Task: estimate the ML-r²SCAN+U result for monoclinic CeB4O6(OH)2Cl (space group Cc).
Answer: phonon cutoff frequency 3768 cm^-1

Q: What does ML-r2SCAN meta-GGA give for SnZr3O8 (space group I-42m)?
A: The phonon cutoff frequency is 753 cm^-1.

Task: estimate the ML-r2SCAN meta-GGA result for monoclinic MgGa2TiN4 (space group C2).
Answer: phonon cutoff frequency 814 cm^-1

Task: estimate the ML-r²SCAN+U result for tetragonal Mg14ZnFeO16 (space group P4/mmm).
Answer: phonon cutoff frequency 698 cm^-1

Task: estimate the ML-r2SCAN meta-GGA result for rhombohedral Mn2InLa3Se8 (space group R-3m).
Answer: phonon cutoff frequency 233 cm^-1

Q: What does ML-r2SCAN meta-GGA give for orthorhombic ZnAl2SnO6 (space group Pna21)?
A: The phonon cutoff frequency is 863 cm^-1.

Q: What does ML-r²SCAN+rVV10 give for Cs2Be3S4 (space group Ibam)?
A: The phonon cutoff frequency is 624 cm^-1.

Task: estimate the ML-r²SCAN+rVV10 result for monoclinic NiTeSe4 (space group P2/m).
Answer: phonon cutoff frequency 259 cm^-1

Task: estimate the ML-r²SCAN+rVV10 result for triclinic AgTe2 (space group P1).
Answer: phonon cutoff frequency 163 cm^-1

Task: estimate the ML-r²SCAN+U result for tetragonal ZnNi2F6 (space group P42/mnm).
Answer: phonon cutoff frequency 541 cm^-1

Task: estimate the ML-r²SCAN+U result for tetragonal SrAlO4 (space group I41/amd).
Answer: phonon cutoff frequency 1092 cm^-1

Task: estimate the ML-r2SCAN meta-GGA result for hexagonal SrGaAsO (space group P63mc).
Answer: phonon cutoff frequency 661 cm^-1

Task: estimate the ML-r²SCAN+rVV10 result for orthorhombic SnAu2SiS4 (space group I222).
Answer: phonon cutoff frequency 547 cm^-1

Q: What does ML-r²SCAN+rVV10 give for orthorhombic SnS3 (space group P21212)?
A: The phonon cutoff frequency is 471 cm^-1.

Q: What does ML-r²SCAN+rVV10 give for orthorhombic Ag3TaSe3S (space group Imm2)?
A: The phonon cutoff frequency is 385 cm^-1.

Q: What does ML-r2SCAN meta-GGA give for orthorhombic ZnLaAlO4 (space group Imma)?
A: The phonon cutoff frequency is 765 cm^-1.